crystal  symmetry  method  αV/3 at 300 K [ppm/°C]
triclinic CaZn4Si4As2P13  P-1, no. 2  ML-r2SCAN  7.2